Machine-learning estimates, not calculations

surrogate r2SCAN meta-GGA predicts that B migration by the vacancy mechanism in Si in Fd-3m (diamond-cubic, on Si's site, paired with a vacancy of Si, charge -2) has a migration barrier of 2.16 eV. ML-estimated HSE06 hybrid DFT predicts that nitrogen at an interstitial site complexed with a lithium dopant on a titanium site in rutile (TiO$_2$) (remark: shallow levels aren't counted) has an ε(2+/+) − E$_v$ of 0.79 eV. ML-estimated HSE06 hybrid DFT predicts that interstitial gallium complexed with interstitial gallium in β-Ga$_2$O$_3$ has a pair binding energy for Fermi level at the host's own trapped hole's level (positive means attraction) of -2.08 eV. surrogate HSE06 hybrid DFT gives a boron dopant on a zirconium site complexed with an arsenic dopant on a zirconium site in ordered Hf$_{0.5}$Zr$_{0.5}$O$_2$ in Pc (ordered arrangement of the alloy atoms) (remark: shallow levels aren't counted) an ε(0/2-) − E$_v$ of 3.57 eV. ML-HSE06 hybrid DFT gives Cu on Sc's site next to Nb on Sc's site in cubic Sc2O3 in Ia-3 a pair binding energy for E$_F$ at the CBM (positive means attraction) of 0.04 eV. estimated HSE06 hybrid DFT predicts that sodium at an interstitial site complexed with a nitrogen dopant on a silicon site in 3C-SiC in F$\bar{4}$3m has a pair binding energy for neutral pair from neutral constituents (positive means attraction) of 0.98 eV. ML-predicted HSE06 hybrid DFT predicts that nitrogen at an interstitial site complexed with a hafnium dopant on an yttrium site in cubic Y$_2$O$_3$ (remark: shallow levels aren't counted) has an ε(4+/3+) − E$_v$ of 0.5 eV. ML-predicted HSE06 hybrid DFT gives potassium at an interstitial site complexed with a hafnium dopant on an aluminum site in zinc blende AlAs in F$\bar{4}$3m a pair binding energy for E$_F$ at midgap (positive means attraction) of -0.2 eV. estimated r2SCAN meta-GGA predicts that interstitial molybdenum (Mo$_\text{i}$) diffusion in S2 W1 in P6$_3$/mmc (bulk 2H, +2 charge state) has a migration barrier of 1.24 eV. ML-r2SCAN meta-GGA predicts that interstitial oxygen (O$_\text{i}$) diffusion in Ge in Fd$\bar{3}$m (diamond-cubic, -2 charge state) has a migration barrier of 1.32 eV. ML-predicted HSE06 hybrid DFT gives interstitial oxygen complexed with nickel at an interstitial site in cuprite Cu$_2$O (remark: shallow levels aren't counted) an ε(-/2-) − E$_v$ of 1.94 eV. ML-HSE06 hybrid DFT gives potassium at an interstitial site complexed with an iron dopant on a magnesium site in B1 MgO a pair binding energy for neutral pair from neutral constituents (positive means attraction) of 1.29 eV. ML-HSE06 hybrid DFT gives F on O's site next to Zr on Ge's site in alpha-quartz GeO2 in P3121 a pair binding energy for neutral pair from neutral constituents (positive means attraction) of 0.45 eV. ML-estimated HSE06 hybrid DFT predicts that Ga on La's site next to Nb on La's site in hexagonal La2O3 in P-3m1 (remark: shallow levels aren't counted) has an ε(0/2-) − E$_v$ of 4.31 eV. ML-estimated r2SCAN meta-GGA predicts that vacancy-assisted diffusion of substitutional iron on zinc sites in O1 Zn1 in P6$_3$mc (wurtzite, -3 charge state) has a migration barrier of 1.02 eV. ML-predicted HSE06 hybrid DFT gives chlorine at an interstitial site complexed with an oxygen monovacancy in rhombohedral LaAlO$_3$ (remark: shallow levels aren't counted) an ε(3+/2+) − E$_v$ of 1.57 eV. ML-estimated HSE06 hybrid DFT gives an yttrium dopant on a boron site complexed with a magnesium dopant on a boron site in h-BN in P6$_3$/mmc a pair binding energy for Mg$_\text{B}$ (q = 0) + Y$_\text{B}$ (q = 0) → (Mg$_\text{B}$-Y$_\text{B}$) (q = 0) (positive means attraction) of 1.33 eV. ML-predicted r2SCAN meta-GGA predicts that vacancy-assisted diffusion of substitutional tantalum on cadmium sites in Cd1 Te1 in F$\bar{4}$3m (zinc-blende, neutral) has a migration barrier of 1.66 eV. surrogate HSE06 hybrid DFT predicts that Cl on O's site next to Cu on Al's site in alpha-Al2O3 in R-3c (remark: shallow levels aren't counted) has an ε(0/-) − E$_v$ of 3.48 eV. ML-HSE06 hybrid DFT predicts that Sc on Zn's site next to interstitial Li in zinc-blende ZnS in F-43m has a pair binding energy for E$_F$ at the CBM (positive means attraction) of 0.68 eV. surrogate r2SCAN meta-GGA predicts that interstitial platinum (Pt$_\text{i}$) diffusion in O2 Zr1 in P4$_2$/nmc (tetragonal, neutral) has a migration barrier of 1.54 eV. ML-HSE06 hybrid DFT gives Ta on Ga's site next to interstitial Ga in wurtzite GaN in P63mc (remark: shallow levels aren't counted) an ε(2+/+) − E$_v$ of 2.12 eV. ML-HSE06 hybrid DFT gives interstitial cobalt (Co$_\text{i}$) diffusion in Hf1 O2 in Pca2$_1$ (polar orthorhombic, +2 charge state) a migration barrier of 2.76 eV. ML-predicted HSE06 hybrid DFT gives nickel at an interstitial site complexed with a substitutional titanium atom in C in Fd$\bar{3}$m a pair binding energy for Ti$_\text{C}$ (q = 0) + Ni$_\text{i}$ (q = 0) → (Ti$_\text{C}$-Ni$_\text{i}$) (q = 0) (positive means attraction) of 1.03 eV.